Machine-learning estimates, not calculations

| Crystal | Functional | Work of separation [J/m²] |
|---|---|---|
| Cu6Sn5(100) (C2/c)/Co2MnGe(110) (Fm-3m) | ML-r²SCAN+rVV10 | 2.58 |
| SrSn2As2(0001) (R-3m)/FeNi3(100) (Pm-3m) | ML-r²SCAN+rVV10 | 1.83 |